A fitted model's guesses for real and hypothetical materials (not simulated directly):

Calculations on Bi(0001) on top of ZrO2(−111) (baddeleyite structure) with ML-r2SCAN+rVV10 with HSE06 band edges yield an electron barrier of 1.5 eV.
With ML-r2SCAN+rVV10 with HSE06 band edges, we obtain for Sn(100) on top of MgO(110) (rock salt type) an electron barrier of 2.9 eV.
Calculations on CoAl(110) on top of C(110) (diamond structure) with ML-r2SCAN+rVV10 with HSE06 band edges yield an electron barrier of 4.1 eV.
Calculations on Na(110) on top of NaCl(110) (rock salt type) with ML-r2SCAN+rVV10 with HSE06 band edges yield an electron barrier of 1.2 eV.
Calculations on Sn(100) on AlF3(10−10) (rhombohedral trifluoride structure) with ML-r2SCAN+rVV10 with HSE06 band edges yield an electron barrier of 1.9 eV.
Calculations on Al3Sc(111) on Zr-ended SrZrO3(010) (orthorhombic perovskite structure) with ML-r2SCAN+rVV10 with HSE06 band edges yield an electron barrier of 1.4 eV.
With ML-r2SCAN+rVV10 with HSE06 band edges, we obtain for Cu(001) on top of Sr-terminated SrHfO3(101) (orthorhombic perovskite type) an electron barrier of 2.4 eV.
Calculations on Ga(010) on top of ZnTiO3(0001) (ilmenite type) with ML-r2SCAN+rVV10 with HSE06 band edges yield an electron barrier of 1.6 eV.
Calculations on CuAu(101) on top of BN(0001) (layered boron nitride structure) with ML-r2SCAN+rVV10 with HSE06 band edges yield an electron barrier of 3.5 eV.
With ML-r2SCAN+rVV10 with HSE06 band edges, we obtain for Sc(0001) on top of CdF2(111) (fluorite type) an electron barrier of 0.1 eV.
With ML-r2SCAN+rVV10 with HSE06 band edges, we obtain for Zr(0001) on top of Zr-terminated SrZrO3(101) (orthorhombic perovskite type) an electron barrier of 1.1 eV.
With ML-r2SCAN+rVV10 with HSE06 band edges, we obtain for Sn(100) on MgWO4(−111) (wolframite structure) an electron barrier of 0.5 eV.
With ML-r2SCAN+rVV10 with HSE06 band edges, we obtain for Re(0001) on C(001) (diamond structure) an electron barrier of 4.4 eV.
With ML-r2SCAN+rVV10 with HSE06 band edges, we obtain for Cu3Au(111) on top of YF3(001) (β-YF3 type) an electron barrier of 4.6 eV.
With ML-r2SCAN+rVV10 with HSE06 band edges, we obtain for Zr(0001) on top of Bi2O3(010) (bismite type) an electron barrier of 1.1 eV.
With ML-r2SCAN+rVV10 with HSE06 band edges, we obtain for Re(0001) on top of SrF2(111) (fluorite type) an electron barrier of 3.4 eV.
Calculations on Au(001) on top of BaWO4(101) (scheelite type) with ML-r2SCAN+rVV10 with HSE06 band edges yield an electron barrier of 3.6 eV.
With ML-r2SCAN+rVV10 with HSE06 band edges, we obtain for Sn(100) on top of GaPO4(01−12) (berlinite type) an electron barrier of 2.4 eV.
With ML-r2SCAN+rVV10 with HSE06 band edges, we obtain for Os(0001) on top of GeO2(100) (rutile structure) an electron barrier of 0.8 eV.
With ML-r2SCAN+rVV10 with HSE06 band edges, we obtain for CuZn(110) on top of YAlO3(010) (orthorhombic perovskite type) an electron barrier of 3.8 eV.
Calculations on Ti(0001) on top of ZrO2(001) (baddeleyite structure) with ML-r2SCAN+rVV10 with HSE06 band edges yield an electron barrier of 0.8 eV.
With ML-r2SCAN+rVV10 with HSE06 band edges, we obtain for In(101) on top of BeAl2O4(100) (olivine type) an electron barrier of 4.5 eV.
With ML-r2SCAN+rVV10 with HSE06 band edges, we obtain for Pd(111) on Si3N4(10−10) (β-silicon nitride structure) an electron barrier of 4.0 eV.
With ML-r2SCAN+rVV10 with HSE06 band edges, we obtain for Cr(110) on top of LaOCl(001) (matlockite type) an electron barrier of 1.4 eV.
With ML-r2SCAN+rVV10 with HSE06 band edges, we obtain for CuPd(110) on top of CaWO4(001) (scheelite type) an electron barrier of 1.5 eV.
With ML-r2SCAN+rVV10 with HSE06 band edges, we obtain for Be(0001) on SnO2-ended BaSnO3(001) (cubic perovskite structure) an electron barrier of -0.3 eV.
Calculations on Hf(0001) on ZrSiO4(101) (zircon structure) with ML-r2SCAN+rVV10 with HSE06 band edges yield an electron barrier of 1.8 eV.
Calculations on CoAl(110) on top of ZrO2(001) (tetragonal zirconia structure) with ML-r2SCAN+rVV10 with HSE06 band edges yield an electron barrier of 1.3 eV.
Calculations on CuZn(110) on top of Si3N4(0001) (β-silicon nitride structure) with ML-r2SCAN+rVV10 with HSE06 band edges yield an electron barrier of 3.8 eV.
With ML-r2SCAN+rVV10 with HSE06 band edges, we obtain for Mg(0001) on top of YF3(111) (β-YF3 type) an electron barrier of 2.8 eV.
Calculations on Ni(111) on top of Li3PO4(110) (lithiophosphate type) with ML-r2SCAN+rVV10 with HSE06 band edges yield an electron barrier of 4.7 eV.
Calculations on Cu(111) on top of ZrO2(101) (tetragonal zirconia structure) with ML-r2SCAN+rVV10 with HSE06 band edges yield an electron barrier of 1.7 eV.